Estimates, from a fitted model

For each compound: ML-estimated elastic constant c44 [GPa]; ML-estimated highest phonon frequency [meV]; ML-estimated Young's modulus [GPa]; ML-estimated Debye θ [K]; ML-estimated formation enthalpy [eV/atom]
La1.4Pr0.6Pb2O7, 60 80.2 157 350 -2.30
Mo3Sn7, 53 29.5 133 270 -0.04
MoMnNd, 30 34.0 81 230 0.03
Mn3TaScNa18S16, 16 47.3 38.8 290 -1.36
MgSrC2O6, 34 183 102 490 -2.43
BaZrP2H2O9, 34 254 83 410 -2.76
HoCoPt4O2, 60 49.5 162 240 -1.18
Rb6LuTe4Cl, 6.7 20.6 20.7 130 -1.47
Ag3Bi2Au2Br15, 7.1 25.8 18.0 120 -0.51
Co0.82Mn0.18, 130 34.8 213 450 -0.06
Fd-3m Mn2Rb2O7, 9 112 22.8 200 -1.53
Mo5GeP2, 120 54.7 298 440 -0.41
cobalt dihydride (CoH2), 69 165 173 610 0.03
Bi3BaP, 12 32.1 40.7 130 -0.53
Al6CdGeO12, 90 113 226 670 -3.03
VTm6O12, 76 94.9 186 410 -3.69
SmIF, 14 36.7 40.6 170 -2.84
Sr0.25Ca0.75Te, 22 23.2 60 230 -1.91
F-43m Nd3.8CoMg1.2, 19 25.3 46.5 180 -0.15
P63/mmc Mn3Sn0.85Ge0.15, 48 30.6 118 300 -0.07
Nb3.2Al0.8, 37 38.3 133 300 -0.16
Ni2AlEr, 49 38.1 132 310 -0.56
Cu2SiO4, 49 118 143 480 -1.79
I4/mcm InHg3HSe4, 15 103 31.5 130 -0.25